1. calcium cadmium oxide Ca3CdO4 (Cmmm, No. 65), (001) face: ML-r2SCAN meta-GGA r²SCAN ΔE_ads(H) 0.63 eV
2. NiZnSn intermetallic (F-43m, No. 216), (311) face: ML-RPBE CH3 adsorption energy (RPBE) 0.89 eV
3. Sn2SrBaSb2As2 (P4/n, No. 85), (001) face: an ML model of the study of adsorption in HSE06 (starting from r²SCAN's structures) HSE06 adsorption energy of H 0.32 eV
4. Ca2Pd2Au (C2/c), (100) surface: ML-r2SCAN meta-GGA CO adsorption energy (r2SCAN) -1.35 eV
5. cesium osmium hydride Cs4OsH6 (Im-3m, No. 229), (211) face: an ML model of the study of adsorption in HSE06 (starting from r²SCAN's structures) HSE06 adsorption energy of H -0.31 eV
6. VIn2Rh (P4/mmm), (111) surface: an ML model of the study of adsorption in HSE06 (starting from r²SCAN's structures) CO adsorption energy (HSE06) -1.70 eV
7. RhCu4 intermetallic (R-3m, No. 166), (11-23) face: ML-RPBE CO adsorption energy (RPBE) -1.66 eV
8. molybdenum copper phosphide MoCuP2 (P63/mmc, No. 194), (0001) face: ML-RPBE adsorption energy of atomic oxygen at the GGA-RPBE level 0.66 eV